Read every value below as a machine-learned estimate of what the stated method would give, not as a calculation or measurement. Some random noise has been added.

Result for interstitial vanadium directly beside the Br-on-O substitution in rutile TiO2, ML-estimated HSE06 level, defect binding energy (pair and separate parts all uncharged, positive means bound): -0.7 eV.
The ML-estimated HSE06 binding energy (separated minus paired, all defects neutral) for the Sc interstitial and the Ga monovacancy on neighbouring sites in zinc-blende GaP is about 5.8 eV.
In the ML-estimated HSE06 description of Pd on the Zr sublattice immediately neighbouring the Sc_i defect in Hf0.5Zr0.5O2 in hafnia's polar orthorhombic form, with Hf and Zr in alternate (001) planes, the binding energy (neutral pair relative to its separate neutral parts, positive if bound) is 7.5 eV.
Within ML-estimated HSE06, the pair binding energy (neutral charge states, negative if unbound) for HfSiO4 with one Cu atom in place of a host Hf atom sitting right next to As substituting for Si comes to 5.5 eV.
Q: What is the ML-estimated HSE06 binding energy for a defect pair in cubic BN with the F interstitial next to the O-on-N substitution (remark: all defects neutral)? A: 4.69 eV.
